amorphous W44B34Al22 oxide | ML-r2SCAN meta-GGA (remark: a learned potential made the glass) | static relative permittivity: 6.56
glassy GeON (36.8 at.% Ge, 42.3 at.% O and 20.9 at.% N) | ML-r2SCAN meta-GGA (remark: a learned potential made the glass) | static relative permittivity: 8.5
amorphous Hf50Ta33Si17 oxide | ML-r2SCAN meta-GGA (remark: a learned potential made the glass) | static relative permittivity: 14.8
amorphous Si69Ge20Cu11 oxynitride with 6% N | ML-r2SCAN meta-GGA (remark: a learned potential made the glass) | static relative permittivity: 4.89
amorphous Al87Nb13 oxide | ML-r2SCAN meta-GGA (remark: a learned potential made the glass) | static relative permittivity: 10.4
glassy Se-Ge-Te (36 at.% Ge and 26 at.% Te, balance Se) | ML-r2SCAN meta-GGA (remark: a learned potential made the glass) | static relative permittivity: 15.1
glassy zinc indium tellurium oxide (In/(Zn+In+Te) = 0.34, Te/(Zn+In+Te) = 0.17) | ML-r2SCAN meta-GGA (remark: a learned potential made the glass) | static relative permittivity: 15.4
glassy aluminum strontium oxide (Sr/(Al+Sr) = 0.44) | ML-r2SCAN meta-GGA (remark: a learned potential made the glass) | static relative permittivity: 10.4
melt-quenched amorphous Al-Ca (47 at.% Ca, balance Al, ρ = 2.320 g/cm³) | ML-r2SCAN meta-GGA (remark: a learned potential made the glass) | static relative permittivity: 14.3
glassy indium tin hafnium oxide (Sn/(In+Sn+Hf) = 0.16, Hf/(In+Sn+Hf) = 0.13) | ML-r2SCAN meta-GGA (remark: a learned potential made the glass) | static relative permittivity: 16.6
glassy hafnium zirconium lanthanum oxide (Hf₀.₇₇Zr₀.₁₂La₀.₁₁O₁.₉₄₅) | ML-r2SCAN meta-GGA (remark: a learned potential made the glass) | static relative permittivity: 20.5
glassy aluminum titanium hafnium oxide (Ti/(Al+Ti+Hf) = 0.27, Hf/(Al+Ti+Hf) = 0.15) | ML-r2SCAN meta-GGA (remark: a learned potential made the glass) | static relative permittivity: 14.6
glassy HfSiAlON (23.6 at.% Hf, 9.8 at.% Si, 5.9 at.% Al, 30.3 at.% O and 30.3 at.% N) | ML-r2SCAN meta-GGA (remark: a learned potential made the glass) | static relative permittivity: 17.4
glassy lanthanum zirconium hafnium oxide (Zr/(La+Zr+Hf) = 0.41, Hf/(La+Zr+Hf) = 0.13) | ML-r2SCAN meta-GGA (remark: a learned potential made the glass) | static relative permittivity: 24.2
glassy zirconium titanium lanthanum oxide (Ti/(Zr+Ti+La) = 0.29, La/(Zr+Ti+La) = 0.2) | ML-r2SCAN meta-GGA (remark: a learned potential made the glass) | static relative permittivity: 24.9
amorphous Zr78Ti22 oxide | ML-r2SCAN meta-GGA (remark: a learned potential made the glass) | static relative permittivity: 25.0
glassy silicon magnesium yttrium oxide (Mg/(Si+Mg+Y) = 0.34, Y/(Si+Mg+Y) = 0.09) | ML-r2SCAN meta-GGA (remark: a learned potential made the glass) | static relative permittivity: 7.13
glassy NbSiON (27.9 at.% Nb, 3.1 at.% Si, 55.2 at.% O and 13.8 at.% N) | ML-r2SCAN meta-GGA (remark: a learned potential made the glass) | static relative permittivity: 24.5
amorphous Al44Nb39Si17 oxide | ML-r2SCAN meta-GGA (remark: a learned potential made the glass) | static relative permittivity: 11.1
glassy hafnium barium titanium oxide (Hf₀.₇₉Ba₀.₁₃Ti₀.₀₈O₁.₈₇) | ML-r2SCAN meta-GGA (remark: a learned potential made the glass) | static relative permittivity: 18.1
glassy Hf-Te-In (39 at.% Te and 14 at.% In, balance Hf) | ML-r2SCAN meta-GGA (remark: a learned potential made the glass) | static relative permittivity: 20.6
glassy phosphorus aluminum oxide (P₀.₉₂Al₀.₀₈O₂.₄₂) | ML-r2SCAN meta-GGA (remark: a learned potential made the glass) | static relative permittivity: 4.94
glassy S-Sc-Sb-Se (25 at.% Sc, 21 at.% Sb and 18 at.% Se, balance S) | ML-r2SCAN meta-GGA (remark: a learned potential made the glass) | static relative permittivity: 24.4
glassy Ge-Ti-O (cation ratio Ge:Ti = 67:33) | ML-r2SCAN meta-GGA (remark: a learned potential made the glass) | static relative permittivity: 9.0